Estimated by a model fitted to DFT

film of BP(110) on YPtSb(110) | surrogate r²SCAN+rVV10 | work of separation: 1.85 J/m²
film of CdTe(110) on SrGa<sub>4</sub>O<sub>7</sub>(001) | surrogate r²SCAN+rVV10 | work of separation: 0.89 J/m²
film of ZnTe(100) on K<sub>2</sub>HgO<sub>2</sub>(001) | surrogate r²SCAN+rVV10 | work of separation: 0.39 J/m²
RuAl(110) on Al2O3(0001) (corundum structure) | surrogate r²SCAN+rVV10 (remark: this method failed a lab check: a work of adhesion's change between two substrates) | work of separation: 1.39 J/m²